Estimates only: a machine-learned model predicted what each named method would give, and no value below is a calculation or measurement. Some random noise has been added.

With the surrogate HSE06 functional, the binding energy E_b (isolated defects minus complex) for neutral pair from neutral constituents for the Pt-Ta pair (Pt_{Si}–Taᵢ) in diamond cubic Si works out to 1.73 eV.
In this work, the E<sub>b</sub> (positive = bound) for neutral pair from neutral constituents for a defect pair of Si-site Ba and the O vacancy in alpha-quartz SiO<sub>2</sub> (P3<sub>2</sub>21) at the surrogate HSE06 level is 7.6 eV.
What does surrogate r2SCAN give for the bulk-to-interface transfer energy (dopant energy at the best interface site minus that in the semiconductor) of the sulfur interstitial where Ru$_{2}$Si meets SiGe(110) (remark: an idealized interface)? about -1.2 eV.
System: the P_Si substitutional defect at the interface of ErSi on SiGe(100) (remark: an idealized interface); functional: surrogate r2SCAN; segregation energy (dopant energy at the best interface site minus that inside the semiconductor): -2.62 eV.
For interstitial H next to interstitial Hf in diamond cubic Si (Fd-3m), surrogate HSE06 gives the complex binding energy for neutral pair from neutral constituents (energy released on pairing) as 1.67 eV.
Surrogate r²SCAN+rVV10 predicts the work of separation (relaxed separated slabs minus the joined interface, per unit area, with the impurity on its preferred side) for W$_{2}$C(101) (ζ-Fe2N structure) covered first with 11.8 sulfur atoms per square nanometre and then with RuAl(110) (remark: this method has passed no lab check, and failed one on pairs that react) to be 2.37 J m⁻².
This section concerns diamond-cubic Ge (Fd-3m) containing an interstitial hydrogen atom attached to the vacancy-centred C4V cluster, whose incremental binding energy (separate cluster and interstitial minus the combined complex, all neutral) in surrogate HSE06 is 3.4 eV.
Next is a nearest-neighbor Sn(Ge)–Sr(Ge) pair in Ge, where surrogate HSE06 puts the binding energy Eb for neutral defects (positive if bound) at 0.15 eV.
Note on the Ti_{Ge}–Hf_{i} complex in α-germanium: complex binding energy for neutral pair from neutral constituents (positive means attraction) with surrogate HSE06 is 1.6 eV.
For a system consisting of $\mathrm{Te_{Si}}$-$\mathrm{Zr_{Si}}$ in Si, the surrogate HSE06 binding energy of the complex for neutral pair from neutral constituents (energy released on pairing) is 2.0 eV.
Evaluating the relaxed separation work (lower of the values for leaving the impurity on the film or on the substrate) for Pd(111) bonded to SiO$_{2}$(101) (α-cristobalite structure) with an amount of phosphorus equivalent to 1/4 ML in between (remark: this method failed a lab check: a work of adhesion's change between two substrates) with surrogate r²SCAN+rVV10 gives 0.3 J m⁻².
If you need the pair binding energy for neutral pair from neutral constituents (isolated defects minus complex) for P on Ga's site next to Se on As's site in CuAu-I ordered InGaAs2 (P-4m2, an ordered alloy), surrogate HSE06 gives about 0.5 eV.
For the In_{Ge}-Mg_{Si} associate in zinc-blende Si0.5Ge0.5 (F-43m, chemically ordered alloy), the binding energy of the complex for neutral pair from neutral constituents (energy released on pairing) at the surrogate HSE06 level of theory is about 0.5 eV.
The short answer is that the surrogate r2SCAN minimum segregation energy (interface minus semiconductor interior, at the most favourable site) for substitutional antimony on the Ge site at the Ge(100) face beneath a layer of Os (remark: an idealized interface) is -0.8 eV.
In the surrogate HSE06 description of a Zn interstitial defect next to a Mo interstitial defect in Si-I, the binding energy (positive means attraction) for neutral defects is 1.0 eV.
For a system consisting of a single iron interstitial placed at the Zn-on-Ge(100) interface (remark: an idealized interface), the surrogate r2SCAN segregation energy (minimum dopant energy over interface sites minus its energy within the semiconductor) is -2.4 eV.
The surrogate r2SCAN interface segregation energy (referenced to the dopant inside the semiconductor, negative if the best interface site attracts it) for interstitial niobium sitting between the Ni$_{2}$Ge (Co2Si type) film and the Ge(100) surface (remark: an idealized interface) is -2.8 eV.
Within the surrogate r²SCAN+rVV10 approximation, the work of separation for the Al$_{3}$Sc(111)/TiSi(001) (FeB structure) interface with hydrogen at 13.5 atoms per nm² (remark: this method has passed no lab check, and failed one on pairs that react) takes the value about 1.5 J m⁻².
